Estimates, from a fitted model

Each compound, then its ML-estimated work function [eV]
La0.19Sr0.81B6 is 2.69
TiS0.6Se1.4 is 5.51
PtMnO2 is 4.89
NbSi (Fm-3m) is 4.37
TbNi0.08Al1.92Si2 is 4.10
SrGe4 is 3.84
Pd0.99W0.01Se2 is 4.95
LuSi6 is 4.41
Cd2Ge is 4.25
Ti0.96Zr0.04 is 4.16
BaCo is 2.25
Pd2NbAs2 (I4/mmm) is 4.70
Ho4Te3S4 is 4.70
Fe3O2Sb2Sr2 is 2.73
B3Fe3O10Sn is 4.93
Ca0.36La0.64B6 is 2.69